Estimated by a model fitted to DFT

| Crystal | Case | Functional | Remark | Transition level below conduction band (+2/+1) [eV] |
|---|---|---|---|---|
| α-GaN | Zr atom occupying a Ga site beside Mn in place of one Ga atom | ML-estimated HSE06 | shallow levels aren't counted | 2.79 |